Surrogate-model predictions

compound; space group; system; theory; remark; transition level above valence band (+1/0) [eV]
HfO2; Pca21; Sc on Hf's site next to interstitial Co; ML-estimated HSE06 hybrid DFT; shallow levels aren't counted; 3.08